Calculated results with some random noise added

Within approximate DFT-HSE06, Be migration by the interstitial mechanism in In2O3 [Ia-3] (bixbyite, charge +2) is found to have a migration energy (E$_m$) for three-dimensional transport of 1.52 eV.